Machine-learning estimates, not calculations

| Crystal | Theory | Remark | Result |
|---|---|---|---|
| hexagonal RhTe(10-10)/cubic ThSe(100) interface | ML-predicted r2SCAN+rVV10 | - | interface separation energy 1.7 J m-2 |
| TiSi2(001) (Fddd)/hexagonal HfB2(10-11) interface | ML-predicted r2SCAN+rVV10 | - | interface separation energy 3.3 J m-2 |
| hexagonal MoC(10-10)/cubic HfN(100) interface | ML-predicted r2SCAN+rVV10 | - | interface separation energy 3.7 J m-2 |
| trigonal SrMg2Sb2(0001)/tetragonal SnF4(001) interface | ML-predicted r2SCAN+rVV10 | - | interface separation energy 0.8 J m-2 |
| tetragonal TiAl3(112)/orthorhombic Pd7Se4(100) interface | ML-predicted r2SCAN+rVV10 | - | interface separation energy 3.1 J m-2 |
| Na(110) on Li3PO4(110) (lithiophosphate structure) | ML-predicted r2SCAN+rVV10 | this method failed a lab check: a work of adhesion's change between two substrates | work of interfacial separation per unit area 0.4 J m-2 |
| Al(001)/LaPO4(010) stack | ML-predicted r2SCAN+rVV10 | this method failed a lab check: a work of adhesion's change between two substrates | work of interfacial separation per unit area 0.5 J m-2 |
| tetragonal MnIr(112)/tetragonal IrO2(110) interface | ML-predicted r2SCAN+rVV10 | - | interface separation energy 3.3 J m-2 |
| Pm-3m SrTl(110) on I4/mmm Y2BiO2(103) | ML-predicted r2SCAN+rVV10 | - | interface separation energy 1.1 J m-2 |
| cubic ErMg(100)/tetragonal Rb2HgO2(001) interface | ML-predicted r2SCAN+rVV10 | this method failed a lab check: work of separation | interface separation energy 1.1 J m-2 |
| cubic Nb3Te(111)/rhombohedral Bi2Te2S(0001) interface | ML-predicted r2SCAN+rVV10 | this method failed a lab check: work of separation | interface separation energy 2 J m-2 |
| hexagonal YCo5(11-21)/tetragonal Ni3P(100) interface | ML-predicted r2SCAN+rVV10 | - | interface separation energy 4.1 J m-2 |
| cubic TiRe(100)/cubic YSb(100) interface | ML-predicted r2SCAN+rVV10 | - | interface separation energy 3.6 J m-2 |
| cubic TmTl(110)/orthorhombic Si2N2O(110) interface | ML-predicted r2SCAN+rVV10 | this method failed a lab check: work of separation | interface separation energy 2.2 J m-2 |
| P63/mmc PtSb(10-10) on P4mm BaTiO3(110) | ML-predicted r2SCAN+rVV10 | this method failed a lab check: work of separation | interface separation energy 0.7 J m-2 |
| hexagonal HfB2(0001)/hexagonal Nb5N6(0001) interface | ML-predicted r2SCAN+rVV10 | - | interface separation energy 3.6 J m-2 |
| P42/mnm TaO2(110) on C2/m TaTe2(20-1) | ML-predicted r2SCAN+rVV10 | - | interface separation energy 0.6 J m-2 |
| Cu(001)/HfC(001) stack | ML-predicted r2SCAN+rVV10 | this method has passed no lab check, and failed one on pairs that react | work of interfacial separation per unit area 2.5 J m-2 |
| Pd(111)/TiSi(210) stack | ML-predicted r2SCAN+rVV10 | this method has passed no lab check, and failed one on pairs that react | work of interfacial separation per unit area 4.1 J m-2 |
| hexagonal WN(0001)/rhombohedral SrUO4(01-12) interface | ML-predicted r2SCAN+rVV10 | this method failed a lab check: work of separation | interface separation energy 2.5 J m-2 |
| Pm-3m CuAu3(111) on P6/mmm YSi2(10-10) | ML-predicted r2SCAN+rVV10 | - | interface separation energy 2.2 J m-2 |
| hexagonal Ti3Se4(11-20)/tetragonal NbAs(001) interface | ML-predicted r2SCAN+rVV10 | - | interface separation energy 2.3 J m-2 |
| I4/mcm Ta5Si3(110) on I4/mcm Mo5Ge3(110) | ML-predicted r2SCAN+rVV10 | - | interface separation energy 5.5 J m-2 |
| tetragonal VNi3(112)/orthorhombic Ag3Sn(001) interface | ML-predicted r2SCAN+rVV10 | - | interface separation energy 2.8 J m-2 |